Estimated by a model fitted to DFT

{"compound": "litharge-type SnO", "system": "extra, interstitial H atom beside Mg at a Sn site", "method": "ML-HSE06", "remark": "shallow levels aren't counted", "position of the +1/-1 level above the VBM [eV]": 0.17}
{"compound": "alpha-quartz SiO2", "space_group": "P3221", "system": "As substituting for O immediately neighbouring one N atom in place of a host O atom", "method": "ML-estimated HSE06", "remark": "shallow levels aren't counted", "E(+3/+2) − E_VBM [eV]": 0.3}
{"compound": "wurtzite AlN", "system": "Cl on the N site paired with a H_i interstitial", "method": "ML-predicted HSE06", "remark": "shallow levels aren't counted", "energy of the +3/+1 transition above the valence band top [eV]": 1.94}
{"compound": "bixbyite Sc2O3", "system": "substitutional F on the O site paired with one Ni atom in place of a host Sc atom at nearest-neighbour distance", "method": "ML-HSE06", "remark": "shallow levels aren't counted", "(+1/0) level measured from the valence band maximum [eV]": 1.25}
{"compound": "monoclinic HfO2", "system": "indium at a hafnium site next to rhenium replacing a hafnium atom", "method": "ML-estimated HSE06", "remark": "shallow levels aren't counted", "+1/0 charge-state transition energy above the VBM [eV]": 2.82}
{"compound": "bulk hexagonal BN", "system": "Sb on B's site next to Si on B's site", "method": "surrogate HSE06", "remark": "shallow levels aren't counted", "ε(+2/+1) referenced to the valence band edge [eV]": 1.44}
{"compound": "bixbyite In2O3", "system": "Mo in place of one In atom next to a H interstitial", "method": "estimated HSE06", "remark": "shallow levels aren't counted", "transition level above valence band (+4/+3) [eV]": 1.32}
{"compound": "quartz-type GeO2", "system": "Mg on Ge's site next to interstitial Fe", "method": "ML-HSE06", "remark": "shallow levels aren't counted", "transition level above valence band (+1/0) [eV]": 1.99}
{"compound": "ceria (CeO2)", "system": "Cd_Ce-Cl_i complex", "method": "surrogate HSE06", "remark": "shallow levels aren't counted", "thermodynamic charge transition level (-2/-3) from the valence band [eV]": 3.12}
{"compound": "tetragonal rutile SnO2", "system": "Al on Sn's site next to Be on Sn's site", "method": "ML-predicted HSE06", "remark": "shallow levels aren't counted", "transition level for +2/+1 relative to the VBM [eV]": 0}
{"compound": "zinc-blende InP", "space_group": "F-43m", "system": "Cu_In-Ga_P pair", "method": "ML-predicted HSE06", "remark": "shallow levels aren't counted", "transition level above valence band (-1/-2) [eV]": 1.32}
{"compound": "alpha-Al2O3", "space_group": "R-3c", "system": "extra Mn atom between lattice sites and Mg substituting for Al side by side", "method": "estimated HSE06", "remark": "shallow levels aren't counted", "thermodynamic charge transition level (+1/0) from the valence band [eV]": 3.97}
{"compound": "cubic Y2O3", "space_group": "Ia-3", "system": "Li on Y's site next to interstitial O", "method": "ML-predicted HSE06", "remark": "shallow levels aren't counted", "0/-1 thermodynamic level (from VBM) [eV]": 1.67}
{"compound": "wurtzite GaN", "space_group": "P63mc", "system": "substitutional W on the Ga sublattice paired with Y substituting for Ga", "method": "ML-estimated HSE06", "remark": "shallow levels aren't counted", "+2/+1 ionization level above the VBM [eV]": 1.88}
{"compound": "4H-SiC", "system": "first-neighbour pair formed by S on the Si sublattice and an extra K atom between lattice sites", "method": "surrogate HSE06", "remark": "shallow levels aren't counted", "ε(+3/+2) above the valence band maximum [eV]": 1.14}
{"compound": "wurtzite ZnO", "system": "nearest-neighbor pair of a Cr_i interstitial and lanthanum replacing a zinc atom", "method": "surrogate HSE06", "remark": "shallow levels aren't counted", "transition level above valence band (+4/+3) [eV]": 0.14}
{"compound": "hafnon, HfSiO4", "system": "Sc replacing a Si atom next to Ta on the Hf site", "method": "ML-HSE06", "remark": "shallow levels aren't counted", "ε(0/-1) above the valence band maximum [eV]": 5.21}
{"compound": "2H-MoS2", "space_group": "P63/mmc", "system": "first-neighbour pair formed by substitutional Sb on the Mo site and an interstitial Cl atom", "method": "ML-predicted HSE06", "remark": "shallow levels aren't counted", "0/-1 level relative to the VBM [eV]": 1.27}
{"compound": "rhombohedral LaAlO3", "space_group": "R-3c", "system": "complex of one S atom in place of a host O atom and one Fe atom in place of a host La atom at nearest-neighbour separation", "method": "ML-estimated HSE06", "remark": "shallow levels aren't counted", "transition level above valence band (+4/+2) [eV]": 1.23}
{"compound": "monoclinic ZrO2", "system": "N_O-W_Zr complex", "method": "ML-predicted HSE06", "remark": "shallow levels aren't counted", "ε(-1/-2) referenced to the valence band edge [eV]": 5.07}
{"compound": "Hf0.5Zr0.5O2 in hafnia's polar orthorhombic form, with Hf and Zr in alternate (001) planes", "system": "As on O's site next to Si on Zr's site", "method": "ML-predicted HSE06", "remark": "shallow levels aren't counted", "ε(+7/+5) referenced to the valence band edge [eV]": 1.06}
{"compound": "MgO", "space_group": "Fm-3m", "system": "nearest-neighbor pair of a V_Mg vacancy and substitutional strontium on the magnesium sublattice", "method": "ML-HSE06", "remark": "shallow levels aren't counted", "energy of the +1/0 transition above the valence band top [eV]": 0.45}
{"compound": "β-Ga2O3", "system": "S_O-Sr_Ga pair", "method": "ML-HSE06", "remark": "shallow levels aren't counted", "+1/-1 ionization level above the VBM [eV]": 2.16}
{"compound": "c-Si", "system": "nearest-neighbor pair of an extra, interstitial Cu atom and interstitial Cu", "method": "estimated HSE06", "remark": "shallow levels aren't counted", "transition level for +1/0 relative to the VBM [eV]": 0.67}
{"compound": "crystalline InGaZnO4, with Ga and Zn ordered in rows", "system": "calcium atom occupying a gallium site next to an extra, interstitial hydrogen atom", "method": "surrogate HSE06", "remark": "shallow levels aren't counted", "energy of the +1/0 transition above the valence band top [eV]": 0.22}
{"compound": "zinc-blende GaAs", "system": "copper substituting for gallium paired with magnesium in place of one gallium atom", "method": "ML-estimated HSE06", "remark": "shallow levels aren't counted", "-2/-3 ionization level above the VBM [eV]": 0.86}
{"compound": "fluorite CaF2", "system": "As on Ca's site next to Nb on Ca's site", "method": "ML-predicted HSE06", "remark": "shallow levels aren't counted", "ε(-1/-2) − E_V [eV]": 7.52}
{"compound": "zinc-blende ZnTe", "system": "P_Te-Zr_Zn complex", "method": "ML-estimated HSE06", "remark": "shallow levels aren't counted", "energy of the +1/-1 transition above the valence band top [eV]": 1.62}
{"compound": "anatase TiO2", "space_group": "I41/amd", "system": "single Li atom replacing Ti next to Y on the Ti sublattice", "method": "ML-HSE06", "remark": "shallow levels aren't counted", "-2/-4 thermodynamic level (from VBM) [eV]": 1.75}
{"compound": "zinc-blende AlAs", "system": "P on Al's site next to interstitial Mn", "method": "ML-predicted HSE06", "remark": "shallow levels aren't counted", "ε(+2/+1) referenced to the valence band edge [eV]": 0.55}
{"compound": "diamond", "system": "1NN complex of the Sc-on-C substitution with one Ag atom in place of a host C atom", "method": "ML-HSE06", "remark": "shallow levels aren't counted", "position of the -1/-2 level above the VBM [eV]": 3.57}
{"compound": "wurtzite BeO", "system": "complex of a single Nb atom replacing Be and a single Co interstitial at nearest-neighbour separation", "method": "ML-HSE06", "remark": "shallow levels aren't counted", "transition level above valence band (-1/-2) [eV]": 8.04}